crystal & symmetry & functional & Poisson ratio \\
\hline
B3 Ba1 S3 Se4 & R3 & ML-r²SCAN+rVV10 & 0.330 \\
cesium molybdate & Pnma & ML-r2SCAN meta-GGA & 0.322 \\
C8 Fe14 Ga14 Se1 Sr14 Ti2 & Pmmn & ML-r2SCAN meta-GGA & 0.242 \\
LaV2Co4Sn6Pt3 & P63/mmc & ML-r2SCAN meta-GGA & 0.298 \\
Ag1 Bi3 Ni1 O6 & P$\bar{3}$ & ML-r²SCAN+U & 0.325 \\
Mg3 Mo2 Pd7 Rh1 & P$\bar{6}$2m & ML-r2SCAN meta-GGA & 0.331 \\
Ba4 Bi1 O8 P1 & P$\bar{1}$ & ML-r²SCAN+rVV10 & 0.321 \\
Co3 Cu26 O32 Ta6 & P$\bar{3}$1m & ML-r²SCAN+U & 0.390 \\